Values estimated by a neural network for real and hypothetical materials (not first-principles results):

formula	space group	method	formation enthalpy [eV/atom]
Co4AlPt3	C2/m	ML-r2SCAN	-0.29
Mg3O7Ti2	No. 194	ML-r2SCAN	-3.06
BaZn4BeTe6	Cm	ML-r²SCAN+rVV10	-0.72
ClH17O5Sb17	No. 4	ML-r²SCAN+rVV10	-0.36
BaO3Sb6Sc6Sr2Zr6	No. 59	ML-r2SCAN	-1.50
C10H14PtN6O4	No. 160	ML-r²SCAN+rVV10	-0.25
Na2HfO3	C2/c	ML-HSE06	-2.68
LuMo13	No. 226	ML-r2SCAN	0.05
GaMnSe5Sr2	No. 62	ML-r2SCAN	-1.45
Ba2Co3Ta	No. 62	ML-r2SCAN	0.22
Cr3CuMo3O10	No. 14	ML-r²SCAN+U	-1.97
Li2NpS4Y	No. 14	ML-r²SCAN+rVV10	-2.02